ML-r2SCAN+rVV10 predicts that Th3Ti3Cr2Fe2S24 (space group P-1) has a hole effective mass m$_h$* of 5.1 m_e.

ML-r2SCAN+rVV10 predicts that GaLiTeO (space group Cc) has a hole effective mass m$_h$* of 0.64 m_e.

ML-r2SCAN+rVV10 predicts that CdNp$_2$CaTe$_4$O$_{16}$ (space group Ama2) has a hole effective mass m$_h$* of 15.9 m_e.

ML-HSE06 with spin-orbit coupling where it matters, averaged at 300 K, over all directions predicts that GaScTeSe$_2$ (space group R3m) has a direction-averaged hole mass from HSE06 of 0.48 m_e.

ML-r2SCAN+rVV10 gives ZnMg$_3$Br$_8$ (space group R$\bar{3}$m) a hole effective mass m$_h$* of 1.93 m_e.

ML-r2SCAN+U gives ReBi$_3$O$_7$ (space group C2) a hole effective mass m$_h$* of 2.32 m_e.

ML-r2SCAN+U gives NiK$_2$P$_2$H$_2$O$_6$ (space group Pnma) a hole effective mass m$_h$* of 8.2 m_e.

ML-r2SCAN+rVV10 gives C$_6$H$_{16}$Th$_2$N$_2$As$_5$ (space group C2/c) a hole effective mass m$_h$* of 2.53 m_e.

ML-r2SCAN gives Ga$_5$In$_3$Al$_2$Sr$_6$O$_{21}$ (space group P2) a hole effective mass m$_h$* of 5.0 m_e.

ML-r2SCAN+rVV10 gives PtSe$_2$Br$_2$ (space group C2/m) a hole effective mass m$_h$* of 0.88 m_e.

ML-r2SCAN predicts that Mo$_2$GaCsO$_8$ (space group P1) has a hole effective mass m$_h$* of 13.5 m_e.

ML-r2SCAN predicts that Ba4ZrTi2O10 (space group P3m1) has a hole effective mass m$_h$* of 3.9 m_e.

ML-r2SCAN+rVV10 gives P$_8$H$_{16}$N$_4$S$_2$ (space group C2/c) a hole effective mass m$_h$* of 3.02 m_e.

ML-r2SCAN+rVV10 gives Be$_3$Sc$_2$Po$_2$TeI$_5$Br (space group P2$_1$/c) a hole effective mass m$_h$* of 0.86 m_e.

ML-r2SCAN+U predicts that Ca2MnTa2O8 (space group C2/c) has a hole effective mass m$_h$* of 13.7 m_e.

ML-r2SCAN+rVV10 predicts that Rb$_2$Cs$_3$Br$_5$ (space group C2/m) has a hole effective mass m$_h$* of 4.6 m_e.